Surrogate-model predictions

estimated HSE06 predicts that a pair made of vanadium incorporated on the carbon sublattice and tellurium incorporated on the silicon sublattice in zinc blende SiC has an E_bind (isolated defects minus complex) for neutral pair from neutral constituents of 1.09 eV.